rhombohedral Fe4Ge2Sb2Se11 in R-3 by ML-r2SCAN+rVV10 -> electron band mass 2.0 m_e
In6Se7 in P21/m, F on Se's site by ML-HSE06 (remark: further charges may be stable) -> trap level E_t − E_v (0/-) 0.4 eV